Compound, Space group, Theory, Result
CdSe(3-2-12) slab, R-3, ML-r²SCAN+rVV10, ionization potential 6.0 eV
ordered YS0.25Se0.75, P63/mmc, ML-DFT-r2SCAN, estimated band gap 0.0 eV